Estimates, from a fitted model

Near room temperature, the ML-estimated bulk modulus of Cd₂PtO₄ (cadmium platinum oxide) is 246 GPa.
ML-estimated modulus of compression of Ho2GaSn6 at 300 K: 72 GPa